Surrogate-model predictions for materials that may not exist (not calculations):

ZrNbO4(010) surface (#12) by ML-DFT (r2SCAN) => VBM depth below vacuum 3.68 eV
TaNbW2 (#71) by ML-DFT (r2SCAN) => plasma frequency ωp 7.31 eV
YCo3Al2 (#191) by ML-DFT (r2SCAN) => modulus of rigidity 65 GPa
In0.5Ga0.5As0.5P0.5/Al0.125Ga0.875As0.75Sb0.25 interface, pseudomorphic on GaAs(001) by ML-HSE06 + SOC (remark: this method failed a lab check) => valence band offset of In0.5Ga0.5As0.5P0.5 with respect to Al0.125Ga0.875As0.75Sb0.25 -0.44 eV
Ba3ZnSb2O9 (#186) by ML-r²SCAN+U => me* 0.34 m_0
AlSi2H2C3N5 (#58) by ML-hybrid DFT (HSE06) => estimated VBM–CBM gap 4.59 eV
NiTeSe4 (P21/c), (100) surface by ML-r²SCAN+U => VBM depth below vacuum 5.17 eV
Ge (110) with a Pt5Ga3 overlayer by ML-r²SCAN with HSE06 band edges (remark: this method failed a lab check) => ΦBn 0.63 eV
BAs (110) with a VAu2 overlayer by ML-DFT (r2SCAN) => specific interface energy γi 1.22 J/m2
Mg3In3Ni2Au3 (#24) by ML-DFT (r2SCAN) => estimated VBM–CBM gap 0.00 eV
Zr6SnGeC4 (#194) by ML-DFT (PBEsol) => bulk elastic modulus 169 GPa
NaBa3BiO6 (#167) by ML-DFT (r2SCAN) => clamped-ion dielectric permittivity ε(∞) 3.93